{"compound": "Cu23O12", "space_group": "Imm2", "method": "ML-r2SCAN", "bulk modulus B [GPa]": 90}